1. PbBiSnBa3Cs (Pmc21, No. 26): ML-G0W0 with spin-orbit coupling estimated bandgap energy 0.69 eV
2. H31C28S10N5 (Cc, No. 9): ML-hybrid DFT (HSE06) estimated bandgap energy 2.80 eV
3. Tl3Mg3Sc2 (P4/mmm, No. 123): ML-hybrid DFT (HSE06) estimated bandgap energy 0.00 eV
4. In6Se2S13 (I-4, No. 82): ML-hybrid DFT (HSE06) estimated bandgap energy 2.27 eV
5. Hf3Ni7P4 (C2/m): ML-hybrid DFT (HSE06) estimated bandgap energy 0.00 eV
6. Ga8AlAs9 (Cm, No. 8): ML-DD-r2SCANH with spin-orbit coupling estimated bandgap energy 1.47 eV
7. Ba6BiGaB6O18 (R-3, No. 148): ML-hybrid DFT (HSE06) estimated bandgap energy 5.27 eV
8. MoCu3Sc2O9 (P-1, No. 2): ML-hybrid DFT (HSE06) estimated bandgap energy 2.86 eV
9. Mg6N3HCl2 (P-3m1): ML-hybrid DFT (HSE06) estimated bandgap energy 3.74 eV
10. Hf2Co3Si4 (Cmce): ML-hybrid DFT (HSE06) estimated bandgap energy 0.00 eV
11. CaBaO2 (Pmmn): ML-hybrid DFT (HSE06) estimated bandgap energy 3.91 eV
12. Co2VNbSi2 (P-4m2, No. 115): ML-hybrid DFT (HSE06) estimated bandgap energy 1.15 eV
13. Cs3Na3Sr4Mg2Br18 (P63mc): ML-hybrid DFT (HSE06) estimated bandgap energy 5.33 eV
14. C24H34V2O10 (P-1, No. 2): ML-hybrid DFT (HSE06) estimated bandgap energy 3.45 eV
15. Mo3Mn9C8N4 (P-3, No. 147): ML-GW (G0W0@r2SCAN) estimated bandgap energy 0.18 eV
16. Ti7CeO16 (P1, No. 1): ML-DD-r2SCANH with spin-orbit coupling estimated bandgap energy 3.82 eV